{"compound": "BiLa4Cd3", "space_group": "P4/mmm", "method": "ML-r2SCAN meta-GGA", "unscreened plasma frequency ω_p from the r²SCAN functional [eV]": 2.6}
{"compound": "CsSn₂Se₃", "space_group": "Immm, No. 71", "method": "ML-r2SCAN+rVV10", "G [GPa]": 14}
{"compound": "Cs₂Ce₂NpSe₆", "space_group": "C2/m, No. 12", "method": "ML-HSE06 hybrid DFT", "estimated bandgap [eV]": 2.0}
{"compound": "RaPdO3", "space_group": "P63/mmc", "method": "ML-HSE06 hybrid DFT", "estimated bandgap [eV]": 3.1}
{"compound": "Li₂InAl", "space_group": "R3̄m, No. 166", "method": "ML-r2SCAN meta-GGA", "G [GPa]": 30}
{"compound": "SmAl₂Ni₃Ge₆Pd", "space_group": "Pnma, No. 62", "method": "ML-r2SCAN meta-GGA", "compression modulus [GPa]": 121}
{"compound": "CuPtTaTe₂", "space_group": "Pnma, No. 62", "method": "ML-HSE06 hybrid DFT", "estimated bandgap [eV]": 0.0}
{"compound": "VBe₃(101̄1) slab", "space_group": "R3̄m, No. 166", "method": "ML-DFT-LDA", "γ_surf [J/m2]": 3.2}
{"compound": "niobium monoboride on top of diamond (110)", "method": "ML-r2SCAN meta-GGA", "interface energy E_int [J/m2]": 4.5}
{"compound": "Sr₄BiTe₃(111) slab", "space_group": "Pm3̄m, No. 221", "method": "ML-r2SCAN+rVV10", "γ_surf [J/m2]": 0.6}
{"compound": "C₇H₁₆N₂O", "space_group": "P2₁2₁2, No. 18", "method": "ML-r2SCAN+rVV10", "hole effective mass [m_e]": 11}
{"compound": "MnInRhO4", "space_group": "F222", "system": "at 300 K", "method": "ML-r2SCAN+U", "phonon thermal conductivity of the isotopically pure crystal [W/m·K]": 11}
{"compound": "HfMnGe₂", "space_group": "P2, No. 3", "method": "ML-r2SCAN meta-GGA", "estimated bandgap [eV]": 0.0}
{"compound": "CuReCl₆", "space_group": "R3̄, No. 148", "method": "ML-HSE06 hybrid DFT", "estimated bandgap [eV]": 1.3}
{"compound": "Mg", "space_group": "I4/mmm", "system": "dilute Sc solute", "method": "ML-r2SCAN meta-GGA", "solution enthalpy referenced to the pure solute element [eV]": 0.1}
{"compound": "Ba3Ta2O8", "space_group": "R-3m", "system": "O vacancy", "method": "ML-DD-RSH-CAM", "remark": "further charges may be stable", "donor level (+1/0) above E_v [eV]": 4.8}